A fitted model's guesses.

Formula	Symmetry	Case	Theory	Remark	Result
ScSiO₂(BO₃)	Cc	-	ML-DFT (r2SCAN)	-	predicted band gap 4.91 eV
Na2N2	P-62m	S on N's site	ML-r²SCAN with HSE06 band edges	further charges may be stable	transition level above valence band (+1/0) 0.86 eV
Rb3La2GdBe2CdTe9	Pc	-	ML-r²SCAN+rVV10	-	mean electron mass 2.08 electron masses
AgMnO4	I41/a	(112) surface	ML-DFT (r2SCAN)	-	ionization potential 7.36 eV
amorphous Ge₃As₂₀Te₅₇Se₂₀ (at.%)	-	-	ML-r²SCAN+rVV10	a learned potential made the glass	density 5.26 g/cm³
junction between β-Al₀.₇₅In₀.₅Ga₀.₇₅O₃ and β-(AlₓGa₁₋ₓ)₂O₃ (x = 0.75), pseudomorphic on β-Ga₂O₃(−201)	-	-	an ML model of a dielectric-dependent hybrid + SOC	this method failed a lab check	electron barrier from the first layer into the second 1.01 eV
BeSnP2	C2	P on Sn's site	ML-r²SCAN with HSE06 band edges	further charges may be stable	transition level above valence band (+1/0) 1.12 eV
RbLiLa₂S₄	Cmcm	-	ML-hybrid DFT (HSE06)	-	predicted band gap 2.85 eV